{"compound": "MgGa on an a-Al2O3 substrate", "method": "ML-r²SCAN", "remark": "a learned potential made the glass", "unrelaxed work of separation [J/m²]": 1.61}